According to an ML model of the study of adsorption in HSE06 (starting from r2SCAN's structures), the (0001) face of yttrium bismuth oxide Y3BiO6 (R-3m) has an adsorption energy E_ads of CO calculated with the HSE06 hybrid functional of -0.48 eV.